RbCaF<sub>3</sub>(100)/Mg<sub>2</sub>V<sub>2</sub>O<sub>7</sub>(001) junction by ML-r²SCAN+rVV10 (remark: this method failed a lab check) → work of separation (WoS) 0.87 J/m²
WS<sub>2</sub>(0001)/PbS(100) junction by ML-r²SCAN+rVV10 (remark: this method failed a lab check) → work of separation (WoS) 0.37 J/m²